Rough figures, taken from calculations and perturbed at random.

The approximate r²SCAN (VASP, relaxed, k points: 6) prediction for the segregation energy from the bulk of Ga for Ge in plane 5 (site 3, with 3 Ge and 1 Si as neighbours) at a contact of amorphous Ti0.50(Si,Ge)0.50 on Si0.5Ge0.5, sample 9 is -0.32 eV.
Applied to O(i) in β-trisilicon tetranitride, approximate hybrid DFT (HSE06) gives the metastable transition level below conduction band (0/-1) as 3.43 eV.
Modelling Ni migration by the vacancy mechanism in Ti (P63/mmc, hcp, on Ti's site, paired with a vacancy of Ti) with approximate DFT (r2SCAN), one finds that the solute-vacancy binding energy (positive if they attract) is 0.10 eV.
The approximate hybrid DFT (HSE06) result for the metastable transition level below conduction band (0/-1) of the (P(Si) + Ti(Si)) complex in beta-trisilicon tetranitride (P6_3/m, No. 176) is 1.4 eV.
System: P for Si in plane 2 (site 1, with 3 Ge and 1 Si as neighbours) at a contact of amorphous Ni0.50(Si,Ge)0.50 on Si0.5Ge0.5, sample 4; functional: approximate r²SCAN (Ansatz, unrelaxed, cells: 2, k points: 3); shift of the electron barrier: about -0.2 eV.
We report the approximate r²SCAN+rVV10 with HSE06 band edges hole barrier for an YPt2(100) (Fd-3m)/BeAl2O4(101) (Pnma) stack (remark: this method failed a lab check: a barrier's change between two metals on one substrate) as about 4.33 eV.
With exchange and correlation described by approximate hybrid DFT (HSE06), the metastable transition level below conduction band (+6/+5) for N on O's site next to W on In's site in InGaZnO4 (P2/m, an ordered alloy) (remark: N_O–W_In(+5) is lower with its parts further apart; the host may rearrange around N_O–W_In(+5); N_O–W_In(+5) may not be converged) is 2.75 eV.
Checked the approximate DFT (r2SCAN) activation energy of diffusion for migration of the Pt(Cu)–V(Cu) pair in fcc copper and got about 2.29 eV.
In this work, the transition level above valence band (0/-2) for the (Zr(La) + H(i)) complex in hexagonal lanthanum(III) oxide at the approximate DFT (r2SCAN) level is 4.3 eV.
In approximate hybrid DFT (HSE06), the transition level above valence band (0/-1) associated with the (N(As) + H(i)) complex in zincblende gallium monoarsenide (remark: the host may rearrange around N_As–H_i(-1)) is about 1.6 eV.
If approximate DFT (r2SCAN) is used for Cd on Ga's site next to Mg on Ga's site in wurtzite GaN (P63mc), the resulting binding energy (positive if they attract) (Cd_Ga(0) + Mg_Ga(-1) → Cd_Ga–Mg_Ga(-1)) is 0.10 eV.
When the (N(O) + Zr(In)) complex in bixbyite indium sesquioxide (Ia-3, No. 206) is treated with approximate DFT (r2SCAN), the transition level above valence band (+2/0) is about 0.7 eV.
Q: What is the approximate hybrid DFT (HSE06) binding energy (positive if they attract) (between neutral defects) for O on Se's site next to a vacancy of W in 2H-WSe2 (P63/mmc)? A: 0.49 eV.
The approximate r²SCAN+rVV10 with HSE06 band edges result for the conduction offset (film less substrate) of Y3TaO7(100) (C222_1)/ScNiSb(110) (F-43m) is 0.9 eV.
The table lists the approximate hybrid DFT (HSE06) metastable transition level above valence band (+5/+4) for the (C(O) + Y(Zr)) complex in monoclinic zirconium oxide (P2_1/c, No. 14) (remark: C_O–Y_Zr(+5) may not be converged) as 2.7 eV.
The short answer is that the approximate hybrid DFT (HSE06) binding energy (positive if they attract) (between neutral defects) for the (V(As) + V(Ga)) complex in ZB gallium monoarsenide (remark: v_As can rearrange into a lower defect; v_Ga can rearrange into a lower defect) is 3.00 eV.
